Estimates, from a fitted model

For each compound: ML-estimated fundamental band gap [eV]; ML-estimated Debye temperature θ_D [K]; ML-estimated incompressibility [gigapascals]; ML-estimated volume per atom [Å³]; ML-estimated formation enthalpy [eV/atom]
K4 S16 Sn7 is 2.13, 210, 27.3, 26.1, -0.80
As2S0.9Se2.1 is 1.93, 180, 16.4, 25.3, -0.17
Ag0.6305Na0.0195Bi0.45I2 is 1.65, 110, 15.1, 37.5, -0.37
SnSe0.03Te0.97 is 0.22, 200, 38.1, 31.6, -0.31
As2 Ce1 Cs1 Se6 is 1.40, 150, 19.1, 30.5, -0.92
Fe1 O6 Rb1 Te2 is 2.56, 260, 41.5, 16.27, -1.47
Ag3 Cs2 Sc1 Se7 Yb2 is 1.25, 170, 37.6, 27.0, -1.36
Be0.99Cd0.01Te is 2.87, 330, 65, 22.2, -0.48
Co2HgRu2O8 is 0.71, 350, 139, 11.52, -1.12
strontium nitride (Sr3N2) is 0.99, 290, 61, 22.8, -0.70
Cd0.5Co0.5Se is 1.39, 190, 52, 23.5, -0.49
Be0.75Cd0.25Sb is 0.71, 280, 63, 21.3, -0.02
Al0.5In0.5N is 2.86, 560, 168, 12.63, -0.83
O6 Sr3 Tl2 is 2.19, 300, 103, 15.76, -2.09
Ba2 Cu4 O12 Sr3 W1 is 1.64, 380, 104, 13.76, -2.23
Ba1 H4 N2 is 3.70, 270, 24.3, 12.29, -0.55